Estimates, from a fitted model

For each compound: ML-estimated linear thermal expansion coefficient [10⁻⁶/K]; ML-estimated formation enthalpy [eV/atom]; ML-estimated shear modulus [GPa]; ML-estimated thermal conductivity [W/(m K)]; ML-estimated Debye temperature [kelvin]
KRh(WO4)2 (C2/c), 12.8 -1.96 31 2.60 290
FeLa$_3$O$_6$, 9.2 -3.27 50 3.03 390
ScYGe, 11.3 -0.88 53 6.0 360
Ni$_{0.22}$Zn$_{0.78}$O (Fm-3m), 13.3 -1.64 73 7.4 510
Cd$_{0.1}$Sn$_{0.9}$Te, 19.9 -0.30 21 1.91 190
Na$_{0.99}$Fe$_{0.51}$Ni$_{0.49}$O$_2$, 11.0 -1.66 57 5.7 490
ZnCa$_2$H$_6$, 17.3 -0.43 34 3.67 500
MnCo$_{1.15}$Al$_{0.85}$O$_4$, 8.0 -2.27 73 5.5 590